| Compound | Method | Remark | per-atom formation energy [eV per atom] |
|---|---|---|---|
| glassy 42.2La₂O₃·51.9SiO₂·5.9Y₂O₃ | ML-r2SCAN | a learned potential made the glass | -3.5 |
| glassy Ge₄₆Si₁₃Se₁₄S₂₇ | ML-r2SCAN+D3 | a learned potential made the glass | -0.1 |
| amorphous Ta78Ti22 oxynitride with 40% N | ML-r2SCAN | a learned potential made the glass | -2.0 |
| amorphous Te29Si29Ga42 | ML-r2SCAN+D3 | a learned potential made the glass | -0.2 |
| glassy Ga₀.₇₂Sc₀.₂₄Sr₀.₀₄O₀.₇₄N₀.₄₉₃ | ML-r2SCAN | a learned potential made the glass | -1.9 |
| glassy Ga₅₆Se₂₀S₂₄ | ML-r2SCAN+D3 | a learned potential made the glass | -0.5 |
| glassy Ge₁₂As₂₂Sb₄Se₆₂ | ML-r2SCAN+D3 | a learned potential made the glass | -0.1 |
| amorphous As26Sb20Si8S42Te4 | ML-r2SCAN+D3 | a learned potential made the glass | -0.2 |
| amorphous Se64La36 oxynitride with 19% N | ML-r2SCAN | a learned potential made the glass | -2.0 |
| glassy Si₃₃Sb₁₀Te₅₇ | ML-r2SCAN+D3 | a learned potential made the glass | 0.0 |
| glassy Ga₉Si₁₀Te₃₇Se₄₄ | ML-r2SCAN+D3 | a learned potential made the glass | -0.2 |
| glassy Si₀.₈₈Sc₀.₁₂O₁.₃₆₃N₀.₃₈₅ | ML-r2SCAN | a learned potential made the glass | -2.5 |
| a-Si-Ti-O-N (cation ratio Si:Ti = 87:13, N/(N+O) = 0.09) | ML-r2SCAN | a learned potential made the glass | -2.7 |
| glassy 62.5MgO·33.3SiO₂·4.2Sc₂O₃ | ML-r2SCAN | a learned potential made the glass | -3.0 |
| glassy Te₀.₈₉Sr₀.₁₁O₁.₅₉₄N₀.₁₉₇ | ML-r2SCAN | a learned potential made the glass | -1.5 |
| amorphous As54Al46 oxynitride with 27% N | ML-r2SCAN | a learned potential made the glass | -2.0 |